Estimates, from a fitted model

For each compound: ML-estimated band gap [eV]; ML-estimated thermal conductivity [W/(cm K)]; ML-estimated compression modulus [gigapascals]; ML-estimated modulus of rigidity [GPa]
YMnSiH$_9$, 2.8, 0.0241, 49.8, 33.6
GePbS$_2$, 1.3, 0.0084, 40.8, 17.5
K$_2$Sm$_{1.5}$Pr$_{0.5}$Sb$_2$S$_9$, 1.9, 0.0081, 30.8, 16.2
Ca$_{0.44}$Sn$_{0.56}$Se, 1.2, 0.0109, 48.6, 25.5
AgInSnS$_4$, 1.6, 0.0111, 62, 22.1
cobaltic chloride (CoCl$_3$) (C2/m), 2.3, 0.0193, 22.5, 12.6
Cd$_{0.94}$Mn$_{0.06}$S, 2.6, 0.058, 61, 17.6
CsAs(SO4)2, 5.5, 0.0164, 19.8, 13.2
Zr0.36Pd0.64S2, 1.3, 0.089, 38.1, 21.2
Li2MgGe, 0.9, 0.0343, 42.7, 35.5
AsF$_2$, 5.1, 0.0175, 15.8, 8.9
Tl$_2$Ag$_3$O$_{12}$As$_3$, 2.2, 0.0170, 79, 21.9
Tl$_{2.4}$Ag$_{0.6}$BS$_3$ (P2$_1$/m), 1.9, 0.00430, 22.8, 9.7
Cs$_2$MgCdGe$_3$O$_9$, 4.5, 0.0174, 65, 31.6
CsCu(PSe$_4$)$_2$, 1.6, 0.0086, 16.3, 8.3
BaZr$_{0.8}$Fe$_{0.2}$O$_3$, 2.8, 0.0328, 150, 85